Estimates only: a machine-learned model predicted what each named method would give, and no value below is a calculation or measurement. Some random noise has been added.

Estimated pair binding energy for neutral defects (energy cost of separating the pair) for a defect pair of substitutional nitrogen and substitutional oxygen in α-germanium (estimated DFT-HSE06): about 1.34 eV.
Using estimated DFT-HSE06, we find that the trap binding energy (last interstitial only, all species neutral, positive if trapped) for an interstitial Nb atom attached to the dopant-decorated vacancy N3V in diamond-cubic Ge (Fd-3m) is 4.08 eV.
Here the association energy for neutral defects (positive = bound) for the tungsten-germanium pair (W_i–Ge_Si) in diamond cubic Si (Fd-3m) is given by estimated DFT-HSE06 as 0.0 eV.
The estimated DFT-HSE06 value of the overall cluster binding energy (all species neutral, positive when more stable than the fully separated parts) for the vacancy-dopant cluster Mg3SnV in diamond-cubic Ge is about 4.2 eV.
With estimated DFT-HSE06, the binding energy (positive if they attract) (between neutral defects) for the complex formed by interstitial Sc and interstitial Hf (Sc_i–Hf_i) in silicon (Si) is 1.63 eV.
The entry for the (Pt_Ge + Ru_Si) complex in zinc-blende Si₀.₅Ge₀.₅ (an ordered alloy) records the estimated DFT-HSE06 E_bind (energy released on pairing) for neutral pair from neutral constituents as -0.1 eV.
The estimated DFT-HSE06 E_bind for neutral pair from neutral constituents (isolated defects minus complex) for interstitial Li next to interstitial Pt in diamond-cubic Ge (Fd-3m) is 1.1 eV.
The estimated DFT-HSE06 functional places the binding energy for neutral defects (positive means attraction) for interstitial Mn next to interstitial vanadium in diamond-cubic Ge (Fd-3m) at about 2.47 eV.
Entry for Cu on Ge's site next to interstitial Zr in zinc-blende SiGe (F-43m, an ordered alloy): estimated DFT-HSE06 E_b (neutral pair from neutral constituents, > 0 is attractive) = 2.2 eV.
The estimated DFT-HSE06 data give the attachment energy (one extra neutral interstitial joining a neutral cluster, positive if bound) for the defect in diamond-cubic Ge (Fd-3m) made by adding the Ta_i defect to a vacancy whose nearest neighbours include two In as about 2.4 eV.
For a monovacancy with one N and three Mg substituted in its first shell in diamond cubic Si (Fd-3m) (remark: all defects neutral), the overall binding energy expected from estimated DFT-HSE06 is about 5.79 eV.
The estimated DFT-HSE06 functional places the binding energy of the complex for neutral pair from neutral constituents (energy released on pairing) for the (Ta_Si–In_Si) defect complex in diamond cubic Si (#227) at 2.17 eV.
